Values estimated by a neural network.

When Y11Mg5Zn2SnRh4 [P4/mmm] is calculated with ML-r²SCAN, the sunlight absorbed by an opaque piece is 43.8 %.
When LuVHg2IrRuRh [P4/mmm, No. 123] is calculated with ML-r²SCAN, the sunlight absorbed by an opaque piece is 40.0 %.
When SrAgSn5 [P4/mmm, No. 123] is calculated with ML-r²SCAN, the sunlight absorbed by an opaque piece is 22.1 %.
We ran ML-r²SCAN on Pt8InY2 [C2/m] and found that its sunlight absorbed by an opaque piece is 38.4 %.
We ran ML-r²SCAN on RhPtHf [I4mm, No. 107] and found that its sunlight absorbed by an opaque piece is 45.5 %.
When MgPd [P4/mmm, No. 123] is calculated with ML-r²SCAN, the sunlight absorbed by an opaque piece is 25.2 %.
We ran ML-r²SCAN on RuCu2Au3In3 [P-62m, No. 189] and found that its sunlight absorbed by an opaque piece is 34.0 %.
When La3EuGa6Si6 [Pmmn] is calculated with ML-r²SCAN, the sunlight absorbed by an opaque piece is 41.3 %.
We ran ML-r²SCAN on MnPtPdZn [F-43m, No. 216] and found that its sunlight absorbed by an opaque piece is 36.9 %.
When NiPt2P3 [C2/m, No. 12] is calculated with ML-r²SCAN, the sunlight absorbed by an opaque piece is 45.7 %.
We ran ML-r²SCAN on HfGe2V [P4mm] and found that its sunlight absorbed by an opaque piece is 44.1 %.
When Ba3Ag3Au2 [Cmcm, No. 63] is calculated with ML-r²SCAN, the sunlight absorbed by an opaque piece is 43.7 %.